Properties predicted by machine learning (not simulated directly):

1. In0.4375Ga0.5625As0.75P0.25–InAs heterointerface, coherently strained to (001)-oriented In0.5625Al0.4375Sb: ML-HSE06 + spin-orbit coupling (remark: this method failed a lab check) electron barrier from the first layer into the second layer -0.08 eV
2. AlGe4Y (Pbcn): ML-DFT-r2SCAN shear modulus 50 GPa
3. BP3O6N2 (C2): ML-DFT-r2SCAN ε_s 5.38
4. (0 0 1)-oriented Ni2PrSb2 surface (P4/nmm): ML-DFT-r2SCAN work function Φ 4.12 eV
5. Co/4H-SiC(000-1) Schottky junction: ML-DFT-r2SCAN interfacial energy 2.48 J/m²
6. (0 1 0)-oriented GePY surface (Cmcm): ML-DFT-r2SCAN work function Φ 4.68 eV
7. BiClF11Rh (P4/m): ML-DFT-HSE06 estimated energy band gap 2.50 eV
8. (1 1 0)-oriented AgHo2Te3 surface (I41md): ML-DFT-r2SCAN work function Φ 3.61 eV
9. a-Ta7Si66As21S6: ML-r2SCAN+rVV10 (remark: a learned potential made the glass) material density 4.15 g cm⁻³
10. amorphous 51B2O3·49Y2O3: ML-r2SCAN+rVV10 (remark: a learned potential made the glass) Young's modulus E 91 GPa
11. B6Be6O24Si3TeZn4 (Pnma): ML-DFT-r2SCAN ΔE_f -2.54 eV per atom
12. PbTiO3/PbSnO3 on PbHf0.75Ti0.25O3(001): an ML model of a dielectric-dependent hybrid + spin-orbit coupling (remark: this method failed a lab check) hole barrier from the first layer into the second layer 0.52 eV